At the ML-r2SCAN meta-GGA level, orthorhombic Ir2Ca2Ge (Immm) shows a B_0 of 105 GPa.
At the ML-r²SCAN+rVV10 level, orthorhombic W2Ti3Zr3N12 (P212121) shows a B_0 of 219 GPa.
According to ML-DFT (PBEsol), hexagonal MoTi4Se5 (P-6m2) has a B_0 of 135 GPa.
According to ML-r2SCAN meta-GGA, tetragonal TiTaNb6 (I4/mmm) has a B_0 of 165 GPa.
At the ML-r2SCAN meta-GGA level, trigonal Sc4GaFeGe2Pt8 (P-3) shows a B_0 of 168 GPa.
At the ML-r2SCAN meta-GGA level, TaIn3Ga2Co8Rh4 (Pmma) shows a B_0 of 183 GPa.
According to ML-r²SCAN+rVV10, triclinic InScMnSe3 (P1) has a B_0 of 31.8 GPa.
At the ML-r²SCAN+rVV10 level, trigonal Sr3As4O12I2 (P-3) shows a B_0 of 48.1 GPa.
At the ML-r²SCAN+U+rVV10 level, monoclinic ScCoCa2O6 (P21/c) shows a B_0 of 168 GPa.
At the ML-r2SCAN meta-GGA level, hexagonal Ni4Zn2Al2Y3 (P-62m) shows a B_0 of 100 GPa.
According to ML-r2SCAN meta-GGA, trigonal InCo6Ti5 (P-3m1) has a B_0 of 162 GPa.
According to ML-r²SCAN+rVV10, CdSb2F12 (P-1) has a B_0 of 23.5 GPa.
According to ML-r2SCAN meta-GGA, rhombohedral Ni3VAl3Sc4As (R-3m) has a B_0 of 112 GPa.
According to ML-r2SCAN meta-GGA, tetragonal SnRh3Ba4 (P4/mmm) has a B_0 of 38.6 GPa.
At the ML-r2SCAN meta-GGA level, hexagonal Cu6Sn3Si2Bi2 (P-62m) shows a B_0 of 85 GPa.
At the ML-r2SCAN meta-GGA level, orthorhombic In5Mg3 (Cmmm) shows a B_0 of 46.0 GPa.